In place of calculations or measurements, all entries below give a machine-learned model's estimate of what the named method would yield. Some random noise has been added.

For interstitial Fe sitting between the V4As3 film and the Si(111) surface (remark: an idealized interface), ML-estimated r2SCAN gives the segregation energy (best interface site versus semiconductor bulk, negative values favour pile-up) as -2.07 eV.
Q: What is the ML-estimated HSE06 neutral binding energy (referenced to the two isolated neutral defects, positive if pairing is favoured) for the nearest-neighbour configuration of the Sb-on-Sn substitution and Ba on the Sn sublattice in rutile SnO2? A: 3.0 eV.
Question: For the Na_i defect at the plane of contact between V and SiGe(110) (remark: an idealized interface), what is the bulk-to-interface transfer energy (dopant energy at the best interface site minus that in the semiconductor) in ML-estimated r2SCAN? Answer: -0.7 eV.
In ML-estimated HSE06, the defect-defect binding energy associated with silicon with an interstitial Co atom sitting right next to an interstitial C atom (remark: all defects neutral) is 1.5 eV.
The ML-estimated HSE06 result for the binding energy of the Sb_O substitutional defect immediately neighbouring a single N atom replacing O in rutile SnO2 (remark: all defects neutral) is 1.49 eV.
For reference, the ML-estimated HSE06 binding energy for the H_S substitutional defect adjacent to a single S vacancy in monolayer WS2 (remark: all defects neutral) is 0.32 eV.
We consider the 1NN complex of Sn occupying one Si site with the Pt-on-Si substitution in Si3N4, for which the ML-estimated HSE06 pair stabilization energy (energy saved by combining two neutral defects into a neutral complex) is 1.0 eV.
The ML-estimated r2SCAN data give the work of separation for Pt(001) bonded to TiSi2(001) (C54 structure) with 3.4 N atoms per square nanometre in between (remark: not checked against measurements) as 3.75 J/m².
Evaluating the bulk-to-interface segregation energy for the Se-on-Si substitution sitting between the TiSi film and the SiGe(110) surface (remark: an idealized interface) with ML-estimated r2SCAN gives -2.7 eV.
For a defect pair in tetragonal SrTiO3 with Ag at a site normally held by Sr next to interstitial Zn, ML-estimated HSE06 gives the defect binding energy (pair and separate parts all uncharged, positive means bound) as 4.35 eV.
The entry for B at an interstitial site directly beside Fe at a site normally held by Ge in SiGe (F-43m) records the ML-estimated HSE06 pairing energy (isolated neutral defects minus neutral pair, positive if bound) as 2.37 eV.
The predicted neutral-state binding energy for the nearest-neighbour pair of a substitutional Na atom and the Na interstitial in germanium, using ML-estimated HSE06, is 1.92 eV.
In this work, the relaxed separation work (lower of the values for leaving the impurity on the film or on the substrate) for Sn(100) deposited over 5.6 atoms of F per square nanometre on Ni2Si(210) (Co2Si structure) (remark: not checked against measurements) at the ML-estimated r2SCAN level is 0.78 J/m².
Applied to the nearest-neighbour pair of the Ni_i defect and an interstitial Zn atom in bixbyite In2O3 (remark: all defects neutral), ML-estimated HSE06 gives the pair binding energy as about 0.1 eV.
The relaxed work of adhesion that ML-estimated r2SCAN assigns to an interface holding B at a coverage of 0.24 ML between Rh(111) and β-gallia-type Ga2O3(010) (remark: not checked against measurements) is 2.5 J/m2.
